Machine-learning estimates, not calculations

With surrogate r²SCAN+rVV10, we obtain for the A15 tungsten(100)/hexagonal titanium(10-11) interface a work of interfacial separation of 5.48 J/m2.